Output of a DFT surrogate for real and hypothetical materials (not simulated directly)

Calculations on MgCo4Si6 [No. 121] with ML-r²SCAN yield an interband ε2 (1.5 eV) of 10.
With ML-r²SCAN, we obtain for SrAgZn11 [C2/m] an interband ε2 (1.5 eV) of 32.
Calculations on LaMnGa3 [No. 221] with ML-r²SCAN yield an interband ε2 (1.5 eV) of 26.
With ML-r²SCAN, we obtain for V3O [No. 59] an interband ε2 (1.5 eV) of 36.
Calculations on Hf3Mg4V3InPd21 [No. 123] with ML-r²SCAN yield an interband ε2 (1.5 eV) of 32.
With ML-r²SCAN, we obtain for BaLa4Mg2ScPt2 [No. 164] an interband ε2 (1.5 eV) of 22.
Calculations on MgZnSi [No. 194] with ML-r²SCAN yield an interband ε2 (1.5 eV) of 10.
Calculations on CaSn2 [No. 186] with ML-r²SCAN yield an interband ε2 (1.5 eV) of 9.
With ML-r²SCAN, we obtain for Nb2WNi [No. 123] an interband ε2 (1.5 eV) of 37.
Calculations on Zr18U6Zn3Ga3SiPd [No. 1] with ML-r²SCAN yield an interband ε2 (1.5 eV) of 34.
With ML-r²SCAN, we obtain for Ca6Zn4NiIr [No. 156] an interband ε2 (1.5 eV) of 14.
Calculations on TiPd4Zn3 [No. 139] with ML-r²SCAN yield an interband ε2 (1.5 eV) of 33.